Provenance: each value below was estimated by a machine-learned model emulating the named method, and none was calculated or measured. Some random noise has been added.

The estimated r2SCAN+rVV10 functional places the relaxed interfacial work of separation for the Mg(0001)/W-ended CuAl2-type W2B(001) boundary decorated with F at an areal density of 6.0 nm^-2 (remark: this method has passed no lab check, and failed one on pairs that react) at 2.6 J/m2.
For the attachment energy (one extra neutral interstitial joining a neutral cluster, positive if bound) of the Zr interstitial attached to a vacancy decorated with two As on adjacent substitutional sites in Si (Fd-3m), estimated HSE06 yields 2.2 eV.
Density functional theory with estimated HSE06 puts the sequential binding energy (energy with which the preformed neutral cluster holds one further neutral interstitial) for a single O interstitial bound to a monovacancy with four C substituted in its first shell in Si (Fd-3m) at about 0.6 eV.
This section concerns a single Ag atom replacing Si and the Ga-on-Ge substitution on neighbouring sites in SiGe (F-43m), whose binding energy (cost of moving the two defects far apart, all species neutral) in estimated HSE06 is 0.61 eV.
The estimated HSE06 value of the defect-pair binding energy (all species neutral, positive for attraction) for the Pt adatom adjacent to La substituting for Mo in monolayer MoSe2 is 2.1 eV.
The short answer is that the estimated r2SCAN solute segregation energy (energy with the dopant at its preferred interface site less that with it in the semiconductor) for S at an interstitial site at the plane of contact between TaRh3 and Si(110) (remark: an idealized interface) is about -1.1 eV.
Estimated HSE06 puts the binding energy (drop in energy from two distant neutral defects to one neutral pair) for a defect pair in SiGe, ordered as zinc blende (the real alloy is random) with Cu substituting for Si next to an extra W atom between lattice sites at 2.0 eV.
Estimated r2SCAN separation energy per unit area (after relaxation, impurity kept on the side that minimizes the energy) for the Rh(111)/Al2O3(0001) (corundum structure) interface after the addition of 0.62 ML of B (remark: not checked against measurements): 1.1 J/m2.
For the pair stabilization energy (energy saved by combining two neutral defects into a neutral complex) for BeO (P63mc) containing a single C atom replacing Be and one P atom in place of a host O atom as nearest neighbours, the estimated HSE06 value is 6.8 eV.
Note on Be substituting for Si immediately neighbouring an interstitial Pt atom in Si (remark: all defects neutral): defect-pair binding energy with estimated HSE06 is 2.1 eV.
The table lists the estimated r2SCAN relaxed work of separation (impurity left on the energetically preferred surface) for the Au(111)/Mo-ended rhombohedral MoB2-type MoB2(0001) junction incorporating Cl at a dose of 3.6e14 cm^-2 (remark: not checked against measurements) as 0.9 J/m².
With the estimated r2SCAN+rVV10 functional, the relaxed work of separation (impurity left on the energetically preferred surface) for OsB2(210) (ruthenium diboride structure) covered first with 0.42 ML of N and then with Ir(111) (remark: this method has passed no lab check, and failed one on pairs that react) works out to 2.7 J/m2.
For Ge (Fd-3m) with the Nb-on-Ge substitution sitting right next to Pd substituting for Ge (remark: all defects neutral), the binding energy expected from estimated HSE06 is 1.3 eV.
The estimated HSE06 prediction for the pair dissociation energy (energy needed to split the neutral pair into isolated neutral defects) of the As-on-Ga substitution and one Cu atom in an interstitial position side by side in wurtzite GaN is 0.6 eV.
